Calculated results with some random noise added

## 4H-SiC [P63mc], Cl on C's site next to vanadium (V, which isn't a vacancy) on Si's site
approximate hybrid DFT (HSE06) results
(+/0) thermodynamic transition level above the valence band edge: 2.84 eV

## ferroelectric orthorhombic hafnium oxide, yttrium-for-hafnium substitution next to a titanium-for-hafnium substitution
approximate hybrid DFT (HSE06) results
pair binding energy (Ti_Hf^{-} + Y_Hf^{-} -> (Ti_Hf–Y_Hf)^{2-}, positive means attraction): -0.1 eV